Throughout this document, values are a machine-learned model's estimates of what the named functional would produce, not calculations or measurements. Some random noise has been added.

In this work, the relaxed work of separation (cost per unit area of detaching the film, with the impurity on the more favourable face) for Ni(001) deposited over Mg at a coverage of 0.78 ML on β-YF3-type YF3(111) (remark: this method failed a lab check: a work of adhesion's change between two substrates) at the ML-r2SCAN+rVV10 level is about 0.9 J/m2.
The ML-r2SCAN number for the best-site segregation energy (interface minus semiconductor interior) of an extra S atom between lattice sites in the interfacial region of amorphous Sc0.8Y0.2O1.5/Si(001) (remark: an idealized interface; a learned potential made the glass) is -2.0 eV.
With exchange and correlation described by ML-r2SCAN, the relaxed separation work (lower of the values for leaving the impurity on the film or on the substrate) for the Tl(0001)/ζ-Fe2N-type Mo2C(110) interface after the addition of 13.4 atoms/nm² of B (remark: not checked against measurements) is 0.4 J/m2.
For the binding energy (cost of moving the two defects far apart, all species neutral) of the first-neighbour pair formed by Re substituting for Ge and one Mn atom in an interstitial position in SiGe, ordered as zinc blende (the real alloy is random), ML-HSE06 yields 1.9 eV.
With the ML-r2SCAN+rVV10 functional, the relaxed work of separation (impurity left on the energetically preferred surface) for Au(111) in contact with Si-ended X1 oxyorthosilicate-type La2SiO5(010) across an interface containing 5.7e14 N atoms per square centimetre (remark: this method failed a lab check: a work of adhesion's change between two substrates) works out to 0.31 J/m2.
Estimated dopant segregation energy for the Be/SiGe(001) interface with C at a site normally held by Si (remark: an idealized interface) (ML-r2SCAN): about -0.28 eV.
The ML-HSE06 data give the binding energy (drop in energy from two distant neutral defects to one neutral pair) for Zn at a site normally held by Si adjacent to an empty Ge lattice site in SiGe (F-43m) as 0.64 eV.
Result for an interstitial vanadium atom at the interface of ZrGe2 (C49) on SiGe(001) (remark: an idealized interface), ML-r2SCAN level, segregation energy (minimum dopant energy over interface sites minus its energy within the semiconductor): about -2.4 eV.
As for Ge substituting for Si located at the Si(110)/VGe2 (CrSi2 type) boundary (remark: an idealized interface), the segregation energy (final minus initial energy as the dopant leaves the semiconductor interior for the best interface site) with ML-r2SCAN comes out at 0.19 eV.
The neutral-state binding energy obtained with ML-HSE06 for a pair of adjacent defects in BN (F-43m) comprising Sb substituting for B and one Mo atom in an interstitial position is -0.54 eV.
The short answer is that the ML-r2SCAN dopant segregation energy (best interface site relative to the semiconductor interior, negative if the interface is preferred) for Ti2Pd on Si(110) with an extra Na atom between lattice sites at the interface (remark: an idealized interface) is -1.8 eV.
